Estimates, from a fitted model

# ML-estimated bulk modulus [GPa]; ML-estimated melting point [K]
NaHg<sub>2</sub>I<sub>5</sub>: 13 498
La<sub>0.85</sub>Sm<sub>0.15</sub>B<sub>5.87</sub>: 170 2956
TaC<sub>0.49</sub>Se<sub>0.49</sub>: 100 2255
CsDyBr<sub>4</sub>: 13 1031
BaCoGe<sub>3</sub>: 71 1210
Sc<sub>3</sub>TlF<sub>10</sub>: 65 1259
Y0.4Er0.6: 43 1637
WO2.7F0.3: 120 1541